Estimates for ideal, clean interfaces

I4/mcm TiSb2(112) on Fm-3m ThO2(110); estimated r2SCAN+rVV10 (remark: this method failed a lab check: work of separation); work of separation W_sep: 1.09 J m⁻²
Nb4AlC3 (0001) grown on Si (100); estimated r2SCAN+rVV10 (remark: this method failed a lab check: work of separation); work of separation W_sep: 3.78 J m⁻²
Pnma TiSi(001) on P213 OsSi(110); estimated r2SCAN+rVV10 (remark: this method failed a lab check: work of separation); work of separation W_sep: 3.79 J m⁻²
NbB (111) grown on SrTa2O6 (100); estimated r2SCAN+rVV10 (remark: this method failed a lab check: work of separation); work of separation W_sep: 1.5 J m⁻²
P42/mnm CrO2(100) on P41212 MgAs4(101); estimated r2SCAN+rVV10 (remark: this method failed a lab check: work of separation); work of separation W_sep: 1.04 J m⁻²
Rb2Se (110) grown on Sb2Se3 (100); estimated r2SCAN+rVV10; work of separation W_sep: 0.44 J m⁻²
YbIn (111) grown on Nb (111); estimated r2SCAN+rVV10; work of separation W_sep: 2.77 J m⁻²
HfTe2 (0001) grown on LaNi2 (111); estimated r2SCAN+rVV10; work of separation W_sep: 1.39 J m⁻²
PtIn2 (111) grown on hexagonal CdSe (11-20); estimated r2SCAN+rVV10 (remark: this method failed a lab check: work of separation); work of separation W_sep: 0.78 J m⁻²
I4/m Zr5Te4(100) on R-3c LaAlO3(11-20); estimated r2SCAN+rVV10 (remark: this method failed a lab check: work of separation); work of separation W_sep: 0.7 J m⁻²
Bi (0001) grown on AgBr (110); estimated r2SCAN+rVV10 (remark: this method failed a lab check: work of separation); work of separation W_sep: 0.5 J m⁻²
HfMo2 (110) grown on Ti2O (01-11); estimated r2SCAN+rVV10; work of separation W_sep: 3.5 J m⁻²
C2/m CoGe(001) on Fm-3m Cu(100); estimated r2SCAN+rVV10; work of separation W_sep: 2.88 J m⁻²
Li (110)/N-terminated TaN (11−21) (ε-TaN type) stack; estimated r2SCAN+rVV10 (remark: this method has passed no lab check, and failed one on pairs that react); work of separation W_sep: 2.55 J m⁻²
PrCd (111) grown on Ti3SiC2 (0001); estimated r2SCAN+rVV10; work of separation W_sep: 3.39 J m⁻²
Au (110) grown on Rb2Se (110); estimated r2SCAN+rVV10 (remark: this method failed a lab check: work of separation); work of separation W_sep: 1.02 J m⁻²
Cs2PtCl6 (110) grown on KAlF4 (001); estimated r2SCAN+rVV10; work of separation W_sep: 0.07 J m⁻²
TiN (100) grown on InGaO3 (10-12); estimated r2SCAN+rVV10 (remark: this method failed a lab check: work of separation); work of separation W_sep: 2.14 J m⁻²
AlB2-type YSi2 (11-20) grown on hexagonal CdS (0001)A; estimated r2SCAN+rVV10 (remark: this method failed a lab check: work of separation); work of separation W_sep: 1.41 J m⁻²
Zn (0001)/zircon-structured HfSiO4 (100) stack; estimated r2SCAN+rVV10 (remark: this method failed a lab check: a work of adhesion's change between two substrates); work of separation W_sep: 0.54 J m⁻²
MgPd (111) grown on Ni (100); estimated r2SCAN+rVV10; work of separation W_sep: 3.21 J m⁻²
WSi2 (101) grown on Rh2P (100); estimated r2SCAN+rVV10; work of separation W_sep: 4.97 J m⁻²
TbHg (111) grown on HoHg (110); estimated r2SCAN+rVV10; work of separation W_sep: 2.2 J m⁻²
CsGeI3 (11-20) grown on ZnTe (110); estimated r2SCAN+rVV10; work of separation W_sep: 0.29 J m⁻²
Ni3C (10-14) grown on CoPt (101); estimated r2SCAN+rVV10; work of separation W_sep: 3.81 J m⁻²
cubic NbN (100) grown on Er2O2Se (0001); estimated r2SCAN+rVV10 (remark: this method failed a lab check: work of separation); work of separation W_sep: 1.96 J m⁻²
Co2FeAl (100) grown on LiF (100); estimated r2SCAN+rVV10 (remark: this method failed a lab check: work of separation); work of separation W_sep: 0.97 J m⁻²
Mg(0001) on NaTaO3(010) (orthorhombic perovskite structure); estimated r2SCAN+rVV10 (remark: this method failed a lab check: a work of adhesion's change between two substrates); work of separation W_sep: 0.65 J m⁻²
SrIn2P2 (0001) grown on PbF2 (111); estimated r2SCAN+rVV10; work of separation W_sep: 0.48 J m⁻²
TaSb2 (10-1) grown on SiS2 (100); estimated r2SCAN+rVV10 (remark: this method failed a lab check: work of separation); work of separation W_sep: 0.17 J m⁻²
V (110)/rhombohedral trifluoride-structured AlF3 (01−12) stack; estimated r2SCAN+rVV10 (remark: this method failed a lab check: a work of adhesion's change between two substrates); work of separation W_sep: 1 J m⁻²
Li (110)/rock salt-structured NaF (001) stack; estimated r2SCAN+rVV10 (remark: this method failed a lab check: a work of adhesion's change between two substrates); work of separation W_sep: 0.5 J m⁻²